Neural-network predictions for real and hypothetical materials:

ML-r²SCAN predicts that Ag alloyed with Bi (T = 550 K) has a free energy of segregation to grain boundaries of -0.33 eV.
ML-r²SCAN predicts that Ru alloyed with V (T = 900 K) has a free energy of segregation to grain boundaries of -0.18 eV.
ML-r²SCAN gives W alloyed with N (T = 750 K) a free energy of segregation to grain boundaries of -2.80 eV.
ML-r²SCAN predicts that I in Al at 850 K has a free energy of segregation to grain boundaries of -1.76 eV.
ML-r²SCAN predicts that Cu alloyed with Au (T = 550 K) has a free energy of segregation to grain boundaries of -0.33 eV.
ML-r²SCAN predicts that W alloyed with Li (T = 750 K) has a free energy of segregation to grain boundaries of -0.82 eV.
ML-r²SCAN gives Cu alloyed with Te (T = 900 K) a free energy of segregation to grain boundaries of -0.91 eV.
ML-r²SCAN predicts that Mo alloyed with V (T = 800 K) has a free energy of segregation to grain boundaries of -0.01 eV.
ML-r²SCAN gives Re in Cu at 800 K a free energy of segregation to grain boundaries of -0.26 eV.
ML-r²SCAN gives Ni alloyed with Si (T = 550 K) a free energy of segregation to grain boundaries of -0.41 eV.
ML-r²SCAN predicts that In in Ag at 500 K has a free energy of segregation to grain boundaries of -0.13 eV.
ML-r²SCAN gives Cu alloyed with Ti (T = 500 K) a free energy of segregation to grain boundaries of -0.45 eV.